A fitted model's guesses for real and hypothetical materials (not simulated directly):

ML-HSEsol predicts that Sm4Na9Sb7 (P4332, cubic) has an ε(0) of 19. ML-r²SCAN and HSE06 gives Pd2CuGa2Ca8O16 (C2, monoclinic) an ε(0) of 15. ML-r²SCAN and r²SCAN+rVV10 predicts that SnYKSe4 (P21, monoclinic) has an ε(0) of 10. ML-r²SCAN gives AgTa4KO11 (P21, monoclinic) an ε(0) of 66. ML-r²SCAN and r²SCAN+rVV10 gives Ac4SbSi2O8Br (P21/m) an ε(0) of 18. ML-PBEsol+U predicts that ZrF2 (P-1) has an ε(0) of 10. ML-r²SCAN and r²SCAN+rVV10 gives CaSiAs2S6 (P21/c, monoclinic) an ε(0) of 9. ML-r²SCAN gives Al5BeSiGe9N19 (P63/mmc, hexagonal) an ε(0) of 10. ML-r²SCAN gives Be2CaAs2 (P2/c, monoclinic) an ε(0) of 15. ML-r²SCAN gives VNbTiO6 (P-6m2, hexagonal) an ε(0) of 80. ML-r²SCAN gives Mn2O6Se (Cmce, orthorhombic) an ε(0) of 11. ML-r²SCAN predicts that Ca3BO3As (P63/mmc, hexagonal) has an ε(0) of 12. ML-r²SCAN predicts that MnBaB2O5 (P21/c, monoclinic) has an ε(0) of 9. ML-HSEsol gives Cu9V4O18Cl2 (P-1) an ε(0) of 10. ML-r²SCAN and r²SCAN+rVV10 predicts that ZnBr2 (zinc bromide) (Ibam, orthorhombic) has an ε(0) of 5.2. ML-r²SCAN and r²SCAN+rVV10 gives BeP2 (beryllium diphosphide) (C2221, orthorhombic) an ε(0) of 9.